| Formula | Space group | System | Method | Remark | Result |
|---|---|---|---|---|---|
| La10Sn6Pd2Au | R-3m | - | ML-DFT (r2SCAN) | - | ΔHf -0.9 eV atom⁻¹ |
| Ba3Ni2P3Au | P1 | - | ML-r²SCAN, quasi-harmonic to first order | - | r²SCAN orientation-averaged coefficient of linear thermal expansion at 300 K 15 ppm/K |
| PbI2(0001) on top of trigonal La2O3(0001) | - | - | ML-r²SCAN+rVV10 with HSE06 band edges | - | valence-band offset (PbI2 minus La2O3) -0.3 eV |
| orthorhombic perovskite CaRuO3(101) slab | - | - | ML-DFT (r2SCAN) | - | E_vac − EF 4.0 eV |
| NaSbS2 | C2/c | Pd dopant on a Sb site, growth conditions giving the lowest defect formation energy | ML-r²SCAN with HSE06 band edges | further charges may be stable | midgap formation energy 0.3 eV |
| ZnBeSe2 | I-42d | (110) surface, from the bulk band edges | ML-hybrid DFT (HSE06) | - | VBM depth below vacuum 6.3 eV |
| CuPuCl6 | C2/m | - | ML-r²SCAN+rVV10 | - | me* 6 m_0 |
| Ba4Sc3Tl2Ga6O20 | Imm2 | - | ML-DFT (r2SCAN) | - | ΔHf -2.6 eV atom⁻¹ |
| Ge4As2Te7(0001) grown on cubic CdSe(110) | - | - | ML-r²SCAN+rVV10 | this method failed a lab check | work of separation 0.3 J m⁻² |
| Y3Sc2Si3C | Immm | - | ML-DFT (r2SCAN) | - | bulk modulus B 89 GPa |
| ZnSe0.75Te0.25/GaAs0.125P0.5Sb0.375 on Ge(110) | - | - | ML-HSE06 + spin-orbit coupling | this method failed a lab check | conduction-band offset (GaAs0.125P0.5Sb0.375 minus ZnSe0.75Te0.25) 0.1 eV |
| amorphous As68La32 oxide | - | - | ML-hybrid DFT (HSE06) | a learned potential made the glass | predicted band gap (tail states included) 4.8 eV |
| amorphous (In2O3)0.348(SnO2)0.551(Na2O)0.101 | - | - | ML-r²SCAN+rVV10 | a learned potential made the glass | material density 6.4 g/cc |
| Ti6Zn5In | Cmmm | - | ML-DFT (r2SCAN) | - | Drude plasma frequency 3.2 eV |
| amorphous (Al2O3)0.6(HfO2)0.333(Nb2O5)0.067 | - | - | ML-DFT (r2SCAN) | a learned potential made the glass | zero-frequency dielectric constant 12 |
| Ga3SiO5P | Cmc2_1 | - | ML-hybrid DFT (HSE06) | - | predicted energy band gap 3.7 eV |